Predictions of a model fitted to DFT for known or invented materials:

With ML-RPBE, we obtain for the (010) Pd8Cu7In3 surface (Cmmm, #65) a CO adsorption energy (RPBE) of -0.75 eV.
With an ML model of the study of adsorption in HSE06 (starting from r²SCAN's structures), we obtain for the (001) HfZr5N5 surface (C2/m, #12) an adsorption energy E_ads of O at the HSE06 level of -2.94 eV.
With ML-r²SCAN, we obtain for the (331) surface of Ti7TaN8 (Fm-3m) an E_ad of Cl using r²SCAN of -2.63 eV.
With ML-RPBE, we obtain for the (101) NiAuTe surface (Pnma, #62) a CO adsorption energy (RPBE) of -0.96 eV.
With ML-RPBE, we obtain for the (110) Mg17CdAg11 surface (Cm, #8) a hydrogen adsorption energy calculated with the RPBE functional of -0.02 eV.
Calculations on the (061) surface of MoGa2 (Cmcm) with ML-RPBE yield an oxygen adsorption energy calculated with the RPBE functional of -0.19 eV.
Calculations on the (10-1) Na2CeUTe4 surface (P2/m, #10) with an ML model of the study of adsorption in HSE06 (starting from r²SCAN's structures) yield an OH adsorption energy (HSE06) of -0.65 eV.
Calculations on the (211) surface of MgSiP2 (magnesium silicon diphosphide) (I-42d, #122) with an ML model of the study of adsorption in HSE06 (starting from r²SCAN+rVV10's structures) yield an adsorption energy E_ads of H at the HSE06 level of -0.35 eV.
Calculations on the (211) La3Rh4Sn13 surface (Pm-3n, #223) with ML-RPBE yield a hydrogen adsorption energy calculated with the RPBE functional of -0.05 eV.
Calculations on the (101) CaZn2 surface (Imma, #74) with ML-r²SCAN yield an E_ads of OH (r2SCAN) of -1.83 eV.
With ML-RPBE, we obtain for the (111) Y3CdO surface (Pm-3m, #221) a nitrogen adsorption energy calculated with the RPBE functional of -2.35 eV.
Calculations on the (103) Pd6AgSb surface (P4/mmm, #123) with ML-RPBE yield a CH3 adsorption energy (RPBE) of 1.03 eV.
With ML-r²SCAN, we obtain for the (111) LuSc3Se4 surface (Pm-3m, #221) an E_ad of N using r²SCAN of -1.23 eV.
With ML-RPBE, we obtain for the (210) NdIrSb surface (Pnma, #62) a CH3 adsorption energy (RPBE) of 0.72 eV.
Calculations on the (110) surface of TiON2 (P4/mmm) with ML-RPBE yield a hydrogen adsorption energy calculated with the RPBE functional of -0.24 eV.
With ML-r²SCAN, we obtain for the (301) Ni5Pd4 surface (I4/mmm, #139) an E_ads of NH2 (r2SCAN) of -0.36 eV.
With an ML model of the study of adsorption in HSE06+D4 (starting from r²SCAN+rVV10's structures), we obtain for the (-111) surface of HfZrTeN2 (P1) a HSE06-D4 E_ad of S of -0.80 eV.
With ML-RPBE, we obtain for the (100) Al3N surface (Imm2, #44) a nitrogen adsorption energy calculated with the RPBE functional of -1.11 eV.
With ML-RPBE, we obtain for the (112) Co3Ir4Zn surface (P4/mmm, #123) an OH adsorption energy (RPBE) of 0.20 eV.
Calculations on the (111) K2Ca3Si3O10 surface (P-1, #2) with an ML model of the study of adsorption in HSE06 (starting from r²SCAN's structures) yield an OH adsorption energy (HSE06) of 1.56 eV.
With ML-RPBE, we obtain for the (0001) Ti3Te4 surface (R-3m, #166) a CO adsorption energy (RPBE) of -0.10 eV.
Calculations on the (11-20) surface of SiC (carborundum) (R3m, #160) with an ML model of the study of adsorption in HSE06+D4 (starting from r²SCAN's structures) yield a HSE06-D4 E_ad of H of -1.06 eV.
Calculations on the (11-20) LuScAs2 surface (P63mc, #186) with an ML model of the study of adsorption in HSE06 (starting from r²SCAN's structures) yield an adsorption energy E_ads of F at the HSE06 level of -1.77 eV.
Calculations on the (010) InGa2As3 surface (Pmn21, #31) with ML-RPBE yield a hydrogen adsorption energy calculated with the RPBE functional of 0.56 eV.
Calculations on the (20-1) surface of Mn4As3 (C2/m) with an ML model of the study of adsorption in HSE06 (starting from r²SCAN's structures) yield an adsorption energy E_ads of H at the HSE06 level of 0.12 eV.
With an ML model of the study of adsorption in HSE06+D4 (starting from r²SCAN+rVV10's structures), we obtain for the (010) Mg2ZnSnTe3Se surface (Cm, #8) a HSE06-D4 E_ad of S of -0.10 eV.
Calculations on the (110) surface of Mg4NiO5 (I4/m) with an ML model of the study of adsorption in HSE06+D4 (starting from r²SCAN's structures) yield a HSE06-D4 E_ad of H of 0.60 eV.
With an ML model of the study of adsorption in HSE06+D4 (starting from r²SCAN+rVV10's structures), we obtain for the (11-20) surface of Ba3AlN3 (P63/m) a HSE06-D4 E_ad of S of -2.18 eV.
Calculations on the (001) surface of Fr2AmO4 (I4/mmm) with ML-RPBE yield a CO adsorption energy (RPBE) of -0.27 eV.
Calculations on the (310) La5Ir2AgIn2 surface (P4/mbm, #127) with ML-RPBE yield a hydrogen adsorption energy calculated with the RPBE functional of -0.63 eV.
With ML-r²SCAN, we obtain for the (010) surface of La2CoHfO6 (P21/c) an E_ad of N using r²SCAN of 1.49 eV.
Calculations on the (10-14) surface of RbUBr6 (rubidium hexabromouranate(V)) (R3, #146) with an ML model of the study of adsorption in HSE06+D4 (starting from r²SCAN+rVV10's structures) yield an adsorption energy E_ads of CO calculated using HSE06 with the D4 dispersion correction of -0.25 eV.